Estimated by a model fitted to DFT

## orthorhombic nickel silicide NiSi [Pnma, no. 62], Mn–vacancy pair moving on the Si sublattice, orthorhombic
surrogate DFT (r2SCAN) results
migration barrier: 1.75 eV

## cuprite Cu2O, N–C defect pair (N_O–C_O)
ML-hybrid DFT (HSE06) results
binding energy (positive if they attract) (between neutral defects): 0.79 eV

## wurtzite AlN, W–Si defect pair (W_Al–Si_N)
surrogate hybrid DFT (HSE06) results
remark: shallow levels aren't counted
transition level above valence band (+5/+4): 0.17 eV

## hexagonal beryllium oxide BeO [P6_3mc, no. 186], Y–vacancy pair moving on the Be sublattice, wurtzite, -1 charge state
surrogate DFT (r2SCAN) results
migration barrier: 2.48 eV

## beta-Ga2O3 [C2/m], Al on Ga's site next to N on O's site
ML-hybrid DFT (HSE06) results
remark: shallow levels aren't counted
transition level above valence band (+3/+2): 0.88 eV

## alpha-Al2O3 [R-3c, no. 167], I–Hf defect pair (I_O–Hf_Al)
surrogate hybrid DFT (HSE06) results
binding energy (positive if they attract) (Hf_Al(+1) + I_O(+2) → Hf_Al–I_O(+3)): -0.45 eV

## monoclinic HfO2 [P21/c], Al on Hf's site next to interstitial Ni
ML-predicted hybrid DFT (HSE06) results
remark: shallow levels aren't counted
transition level above valence band (0/-1): 3.64 eV

## 3C-SiC [F-43m, no. 216], Re–Cl defect pair (Re_C–Cl_C)
ML-hybrid DFT (HSE06) results
binding energy (positive if they attract) (Cl_C(+3) + Re_C(+3) → Cl_C–Re_C(+6)): -2.85 eV

## La2O3 [P-3m1], Ni migration by the interstitial mechanism, hexagonal, charge +1
estimated DFT (r2SCAN) results
migration barrier: 0.66 eV

## monoclinic indium gallium zinc oxide InGaZnO4 [P2/m, no. 10], vanadium in an interstitial position adjacent to a substitutional Fe impurity at the Ga site, an ordered alloy
surrogate hybrid DFT (HSE06) results
remark: shallow levels aren't counted
transition level above valence band (+3/+2): 1.12 eV

## diamond cubic Si, Cu–Cu defect pair (Cu_i–Cu_i)
ML-predicted hybrid DFT (HSE06) results
binding energy (positive if they attract) (between neutral defects): 0.63 eV

## diamond-cubic Ge [Fd-3m, no. 227], Cu–Cu defect pair (Cu_i–Cu_i)
ML-estimated hybrid DFT (HSE06) results
binding energy (positive if they attract) (between neutral defects): 0.05 eV